ML estimates:

| Crystal | Symmetry | Functional | Estimated VBM–CBM gap [eV] |
|---|---|---|---|
| Cr3Fe2Ni4Se12 | Pmmn | ML-HSE06 hybrid DFT | 0.00 |
| Cs2 F12 Ga3 K1 | Imm2 | ML-GW (G0W0@r2SCAN) | 10.36 |
| C10H16ZnO14 | P2/m | ML-HSE06 hybrid DFT | 4.05 |
| HfP2O7 | P21/c | ML-HSE06 hybrid DFT | 7.26 |
| ZrPtZn5 | P4/mmm | ML-HSE06 hybrid DFT | 0.00 |
| Ga1 Li1 Se3 Zn1 | Cm | ML-G0W0 with spin-orbit coupling | 2.80 |
| RhSbO4 | Cmcm | ML-HSE06 hybrid DFT | 2.15 |
| C15H14BrN3O4 | P-1 | ML-HSE06 hybrid DFT | 3.11 |